Estimated by a model fitted to DFT

R-3c InF3(11-20)/Pnma BaH2(001) stack by estimated r²SCAN+rVV10 -> work of separation 1.12 J/m²
Ag(001) on ZrSi(111) (FeB structure) by estimated r²SCAN+rVV10 (remark: this method has passed no lab check, and failed one on pairs that react) -> work of separation 2.17 J/m²